Estimates, from a fitted model

For each compound: ML-estimated band gap [electronvolts]; ML-estimated T_m [K]; ML-estimated average atomic volume [Å³]; ML-estimated Debye temperature θ_D [kelvin]; ML-estimated total thermal conductivity [W/(cm K)]
Pnma NdZnO3 3.8, 1800, 12.2, 421, 0.0343
TlLiSe0.97S0.03 1.3, 830, 24, 148, 0.0058
Mn3(VS4)2 1.0, 1200, 18.4, 312, 0.0206
CdO0.6S0.4 1.8, 1600, 18.7, 229, 0.066
Mg4Be5Zn2Se11 3.9, 1500, 21, 316, 0.0326
Lu0.25Er0.75PO4 8.3, 1900, 11.8, 493, 0.061
Ga0.92Y0.08Te 1.2, 1100, 29, 195, 0.0197
I41/amd Ce0.01Y0.99PO4 8.5, 2000, 12.0, 567, 0.104
Ca2Ho2Se3O2 2.9, 1800, 21, 258, 0.0207
Rb0.03Cs1.97PtI6 1.3, 790, 41, 106, 0.0056
NaAg2PS4 2.9, 950, 21, 225, 0.00477
AgMg2AlS4 3.5, 1400, 22, 310, 0.0139
Ar0.98P0.02 12.0, 97, 37, 101, 0.0322
P21/m BaCuAlS3 2.9, 1400, 22, 299, 0.0095
Bi2Se2.97S0.03 0.35, 970, 28, 178, 0.0108
Pmn21 P4CdH8C2Br2O2 4.0, 510, 15.2, 208, 0.0106